Surrogate-model predictions

ML-estimated r2SCAN+rVV10 run on ZrTe(11-20)/ZnO(0001)A (remark: this method failed a lab check: work of separation) finished: work of separation (WoS) = 2.8 J m⁻²
ML-estimated r2SCAN+rVV10 run on P63/mcm Sc5Ge3(10-10) on Pm-3m BaMoO3(110) finished: work of separation (WoS) = 2.93 J m⁻²
ML-estimated r2SCAN+rVV10 run on HoS(100)/Sn(101) finished: work of separation (WoS) = 1.09 J m⁻²
ML-estimated r2SCAN+rVV10 run on NbIr3(111)/HfMo2(111) finished: work of separation (WoS) = 5.88 J m⁻²